Machine-learned estimates follow: all values approximate what the named method would give, and none is a calculation or measurement. Some random noise has been added.

For N on Si's site next to Pd on Si's site in diamond cubic Si (Fd-3m), the E<sub>b</sub> (positive = bound) for neutral defects expected from surrogate HSE06 hybrid DFT is 2.2 eV.
With surrogate HSE06 hybrid DFT, the association energy (neutral defects, energy released on pairing) for a Bi substitutional neighboring a W interstitial in Ge is -0.2 eV.
Method: surrogate HSE06 hybrid DFT; property: complex binding energy for neutral pair from neutral constituents (positive if bound); structure: Zn on Ge's site next to interstitial Ag in diamond-cubic Ge (Fd-3m); value: 1.7 eV.
Within the surrogate HSE06 hybrid DFT approximation, the incremental binding energy (separate cluster and interstitial minus the combined complex, all neutral) for a vacant site bordered by three S in substitutional positions in diamond cubic Si (Fd-3m) with an interstitial hafnium atom attached takes the value 2.5 eV.
Using surrogate HSE06 hybrid DFT, we find that the total cluster binding energy for a single Be2PV defect in germanium (remark: all defects neutral) is 2.7 eV.
Within surrogate HSE06 hybrid DFT, the binding energy (positive if they attract) (between neutral defects) for a pair made of Pt in an interstitial position and Zr in an interstitial position (Ptᵢ–Zrᵢ) in zinc-blende Si₀.₅Ge₀.₅ (an ordered alloy) comes to 1.15 eV.
Turning to Na in an interstitial position complexed with vanadium in an interstitial position in zinc-blende Si0.5Ge0.5 (chemically ordered alloy), the surrogate HSE06 hybrid DFT binding energy (positive if they attract) (between neutral defects) amounts to about 0.8 eV.
For one lithium atom in an interstitial position added to the Ge2V complex in diamond cubic Si (Fd-3m), the surrogate HSE06 hybrid DFT incremental binding energy (separate cluster and interstitial minus the combined complex, all neutral) is 1.65 eV.
Applied to a B–W defect pair (B$_\text{Ge}$–W$_\text{Ge}$) in zincblende GeSi (F$\bar{4}$3m, #216, chemically ordered alloy), surrogate HSE06 hybrid DFT gives the binding energy (positive if they attract) (between neutral defects) as 0.34 eV.
System: the Mn–Ga complex (Mn_Si–Ga_Ge) in zinc-blende Si0.5Ge0.5 (F-43m, cubic, ordered alloy structure); functional: surrogate HSE06 hybrid DFT; pairing energy for neutral pair from neutral constituents (positive means attraction): about 0.38 eV.
We report the surrogate HSE06 hybrid DFT attachment energy (one extra neutral interstitial joining a neutral cluster, positive if bound) for a vacant site bordered by one B in substitutional positions in elemental silicon-I after capturing one niobium atom in an interstitial position as 3.97 eV.
